A fitted model's guesses for materials that may not exist.

[ML-r2SCAN+rVV10] TlInTe2(110) deposited on YNi2(110) (remark: this method failed a lab check): work of separation = 2.0 J/m^2
[ML-r2SCAN] Rh2Si/AlN(10-10) contact: energy per unit interface area = 2.2 J/m^2